Machine-learning estimates, not calculations

ZnIn2Se4(100) [I-4] with a MgO(100) [Fm-3m] overlayer was studied in ML-predicted r²SCAN+rVV10, where its work of separation (WoS) equals 0.19 J m-2. F-43m DyNiSb(110) on F-43m AlSb(110) was studied in ML-predicted r²SCAN+rVV10, where its work of separation (WoS) equals 1.68 J m-2. CoSi2(110) [Fm-3m] with a NdCd(110) [Pm-3m] overlayer was studied in ML-predicted r²SCAN+rVV10, where its work of separation (WoS) equals 3.12 J m-2. Within ML-predicted r²SCAN+rVV10, Zr(0001) on SrHfO3(001) (orthorhombic perovskite structure) (remark: this method failed a lab check: a work of adhesion's change between two substrates) is found to have an interfacial cleavage energy of 2.15 J m-2. Within ML-predicted r²SCAN+rVV10, Tm2O2S(0001) [P-3m1] with a Ca3SiO(110) [Pnma] overlayer is found to have a work of separation (WoS) of 1.35 J m-2. Within ML-predicted r²SCAN+rVV10, TaN(11-20) [P-62m] with a Co(0001) [P63/mmc] overlayer is found to have a work of separation (WoS) of 2.98 J m-2. a Ca(001) coating on layered boron nitride-type BN(0001) was studied in ML-predicted r²SCAN+rVV10 (remark: this method failed its lab check), where its interfacial cleavage energy equals 0.21 J m-2. PdAs2(111) [Pa-3] with a Re(0001) [P63/mmc] overlayer was studied in ML-predicted r²SCAN+rVV10, where its work of separation (WoS) equals 3.36 J m-2.